Surrogate-model predictions for real and hypothetical materials (not simulated directly)

ML-r²SCAN run on CaAlZnCr3 [P3m1] finished: bare plasma frequency ωpl = 2.46 eV
ML-r²SCAN run on YRh3Sb [P-4m2] finished: bare plasma frequency ωpl = 3.15 eV
ML-r²SCAN run on Zr7B4SbC3 [P3, no. 143] finished: bare plasma frequency ωpl = 2.86 eV
ML-r²SCAN run on CaRh4As2 [P42/mnm, no. 136] finished: bare plasma frequency ωpl = 3.61 eV
ML-r2SCAN+rVV10 run on SrAlVTe3 [P21/m, no. 11] finished: bare plasma frequency ωpl = 0.71 eV
ML-r²SCAN run on LaYSn3 [P1, no. 1] finished: bare plasma frequency ωpl = 2.06 eV
ML-r²SCAN run on Sr6Ce2O [Fm-3m, no. 225] finished: bare plasma frequency ωpl = 1.42 eV
ML-r²SCAN run on Li6In9Ag2Rh2 [C2/m, no. 12] finished: bare plasma frequency ωpl = 4.77 eV